# Estimates from a network trained on simulations for known or invented materials (not first-principles results)

Crystal & Space group & Theory & Drude plasma energy ħΩ_p [eV] \\
\hline
Th₅Sb₂As₃Pd₅O₅ & I4/mmm & ML-DFT-r2SCAN & 2.54 \\